Answer: the room-temperature ML-estimated cell parameter c of K3Sb2Cl9 (P63/mmc) is 0.98 nm.